Within an ML model of a learned potential, non-crystalline silicon tantalum oxynitride (Ta/(Si+Ta) = 0.26, N/(N+O) = 0.23) is found to have a mass density (ρ) of 3.8 g cm⁻³.

Within an ML model of a learned potential, non-crystalline silicon lanthanum scandium oxynitride (La/(Si+La+Sc) = 0.19, Sc/(Si+La+Sc) = 0.06, N/(N+O) = 0.3) is found to have a mass density (ρ) of 3.5 g cm⁻³.

amorphous Si83La17 oxynitride with 20% N was studied in an ML model of a learned potential, where its mass density (ρ) equals 3.2 g cm⁻³.

Within an ML model of a learned potential, amorphous Ge13Ga10S77 is found to have a mass density (ρ) of 2.4 g cm⁻³.

Within an ML model of a learned potential, amorphous As22Ga11S67 is found to have a mass density (ρ) of 2.9 g cm⁻³.

non-crystalline As0.35Se0.48S0.17 was studied in an ML model of a learned potential, where its mass density (ρ) equals 3.9 g cm⁻³.

non-crystalline Y0.51Al0.3Si0.13Ti0.06O1.595 was studied in an ML model of a learned potential, where its mass density (ρ) equals 4.2 g cm⁻³.

Within an ML model of a learned potential, amorphous La55Al36Si9 oxide is found to have a mass density (ρ) of 4.9 g cm⁻³.

Within an ML model of a learned potential, non-crystalline Si0.66Al0.34O1.83 is found to have a mass density (ρ) of 2.3 g cm⁻³.

Within an ML model of a learned potential, non-crystalline Sb0.32Te0.51Se0.17 is found to have a mass density (ρ) of 5.8 g cm⁻³.

Within an ML model of a learned potential, non-crystalline Al0.3Si0.27Ta0.23Y0.2O1.865 is found to have a mass density (ρ) of 4.5 g cm⁻³.

Within an ML model of a learned potential, non-crystalline As0.36Se0.64 is found to have a mass density (ρ) of 4.2 g cm⁻³.